Estimates for ideal, clean interfaces

## NaHF$_2$ (01$\bar{1}$2)/BaTe$_2$ (112) junction
surrogate r²SCAN+rVV10 results
work of interfacial separation: 0.38 J/m2

## WB$_2$ (0001)/AlSb (111)A junction
surrogate r²SCAN+rVV10 results
remark: this method failed a lab check: work of separation
work of interfacial separation: 2.85 J/m2